| Compound | Space group | System | Functional | Remark | Result |
|---|---|---|---|---|---|
| CaSrO₂ | R3̄m | - | ML-r²SCAN | without LO-TO splitting | highest phonon wavenumber at q = 0 (without LO–TO splitting) 452 cm^-1 |
| Fd-3m PrMg2(100) on Cmcm CrB(010) | - | - | ML-r²SCAN+rVV10 | this method failed a lab check | interface separation energy 3.14 J/m^2 |
| GaP/GaAs on GaAs0.1875P0.8125(001) | - | - | ML-HSE06 + SOC | this method failed a lab check | band offset VBM(first layer) − VBM(second layer) -0.65 eV |
| amorphous C68Si32 at 2.481 g/cm³ | - | - | ML-r²SCAN+rVV10 | a learned potential made the glass | Young's modulus (Y) 215 GPa |
| RhP2 | P21/c | - | ML-r²SCAN | - | r2SCAN electronic dielectric constant 19.6 |
| BiZr2As7F24 | R3m | (02-21) surface | ML-r²SCAN+rVV10 | - | surface formation energy 0.16 J/m^2 |
| Hf₃GePt | Cmcm | - | ML-r²SCAN | - | predicted energy band gap 0.00 eV |
| ZrO₂ covered by W₃Ca, with 4.5 O/nm² at the interface | - | - | ML-r²SCAN | a learned potential made the glass | W_sep (unrelaxed) 3.09 J/m^2 |
| glassy LaTiOx (La:Ti = 77:23) | - | - | ML-r²SCAN | a learned potential made the glass | static dielectric constant 25.2 |
| Hg₀.₃₁₂₅Zn₀.₆₈₇₅Se/Zn₀.₄₃₇₅Cd₀.₀₆₂₅Mg₀.₅S₀.₂₅Se₀.₅Te₀.₂₅ interface on a (110) InP substrate | - | - | ML-HSE06 + SOC | this method failed a lab check | band offset CBM(second layer) − CBM(first layer) 0.93 eV |
| Ti-terminated Ti₃AlC₂ (0001)–Co (0001) interface | - | - | ML-r²SCAN+rVV10 | this method failed a lab check | work of interfacial separation per unit area 4.92 J/m^2 |
| Ru₂ZrPb | Fm3̄m | (221)-oriented surface | ML-r²SCAN | - | O adsorption energy (r2SCAN) -1.37 eV |
| SiGe (001) covered by Cr₃Ga | - | - | ML-r²SCAN | - | interfacial energy γ 1.39 J/m^2 |
| YAgTeS | P3m1 | - | ML-r²SCAN+rVV10 | - | ΔHf -1.30 eV per atom |
| C₆H₅FN₂O₄ | Pc | - | ML-r²SCAN+rVV10 | - | ΔHf -0.49 eV per atom |
| CaCo₆SnP₆ | I4̄m2 | - | ML-r²SCAN | - | modulus of rigidity 91 GPa |
| LiNbSiO5 | P212121 | - | ML-r²SCANh | - | ΔHf -2.87 eV per atom |
| SrSnO3/K0.5Na0.5TaO3 on AgSbO3(001) | - | - | an ML model of a dielectric-dependent hybrid + SOC | this method failed a lab check | band offset CBM(second layer) − CBM(first layer) -0.30 eV |
| Al₂O₃ covered by LuPt, with 7 O/nm² at the interface | - | - | ML-r²SCAN | a learned potential made the glass; this method failed a lab check | metal gate effective work function 4.23 eV |
| Ca3MgZn3Ga6Ge5 | P-62m | - | ML-r²SCAN | - | plasma frequency 3.38 eV |
| GaTiTaO₆ | Pna2₁ | - | ML-HSE | - | ΔHf -2.75 eV per atom |
| two-layer GeAsSe | - | - | ML-r²SCAN+rVV10 | this method failed a lab check | separation work 0.272 J/m^2 |
| C₁₅H₁₆N₄Se₄ | C222₁ | - | ML-r²SCAN+rVV10 | - | conduction-band effective mass 4.3 m₀ |
| Tl₄As₂O₇ | C2/c | - | ML-DD-r²SCANH with spin-orbit coupling | - | predicted energy band gap 4.00 eV |